Estimates for ideal, clean interfaces

{"formula": "TiIr3(110) (Pm-3m)/Pt3Si(10-1) (C2/m) interface", "xc": "ML-r2SCAN+rVV10", "work of separation [J m⁻²]": 4.5}
{"formula": "Fm-3m Ag(110) on I4/mmm In(101)", "xc": "ML-r2SCAN+rVV10", "work of separation [J m⁻²]": 1.7}